Estimates, from a fitted model

For each compound: ML-estimated forbidden gap [eV]; ML-estimated thermal conductivity κ [W/(m K)]; ML-estimated formation enthalpy [eV/atom]; ML-estimated static dielectric constant
Li5ZrAs3, 1.00, 2.94, -0.90, 18
KTbTe2, 2.23, 1.85, -1.59, 12
FeGa2.7Al0.3, 0.39, 6.0, -0.21, 35
Mn2Cr2O7, 1.21, 5.9, -2.05, 13
Na0.95Sr0.05CsH4B5O7, 5.36, 1.51, -1.85, 5.0
Rb2ReAgO4, 2.06, 1.25, -1.57, 7.9
C6Cl3.92N0.08O2, 2.26, 2.75, -0.25, 3.7
Rb2AgBr3 (Pnma, no. 62), 3.82, 0.450, -1.52, 6.5
Pd0.75Cu0.25Br (F-43m, no. 216), 1.24, 0.90, -0.44, 10
BiBr0.97I0.03O, 2.56, 0.96, -1.18, 45
Rb2EuSiSe4 (Ama2, no. 40), 2.23, 0.88, -1.47, 8
La0.6Y0.4H3, 2.19, 3.61, -0.61, 22
Cs2W0.06Mo0.94O4, 4.65, 1.16, -2.25, 7.0
Nb0.3Ta0.7O0.89N, 2.09, 5.4, -2.04, 32
YbH3Si3O6, 3.25, 3.40, -2.32, 5.6
Na2HgTi2S6, 1.60, 0.76, -1.20, 23
Na7TaP4 (Pmn2_1, no. 31), 1.69, 1.80, -0.61, 10
BaSb4S7, 1.69, 0.78, -0.65, 46
DyBi2O4F, 2.68, 1.55, -2.37, 28
Al0.9In0.1Cl3H12O6 (R-3c, no. 167), 6.11, 1.41, -1.25, 5.3
BaAlGaO3F2, 5.84, 3.33, -3.30, 11
LiBi3O5, 2.69, 1.44, -1.39, 30
Na3LiNb3CuS10, 1.48, 0.98, -1.13, 17
NdDy0.9Tm0.1W2O9 (Pnma, no. 62), 3.87, 2.07, -2.94, 16
ZrFe0.17Se1.6S0.4, 0.58, 2.42, -1.46, 30
NaBiSO, 1.46, 1.20, -1.15, 43
NaCu0.9Ni0.1Te, 0.97, 1.33, -0.56, 14
Ga0.9Hg0.15Sb0.85Te0.1, 0.60, 2.66, -0.21, 18
NaCl0.9F0.1, 8.31, 4.21, -2.17, 5.8
Na0.8Ag1.2MoO4, 3.33, 1.15, -1.59, 9
Lu0.09Pr0.91VO4, 3.35, 6.0, -3.15, 12
Na0.05Pd0.95O, 0.63, 10.8, -0.66, 15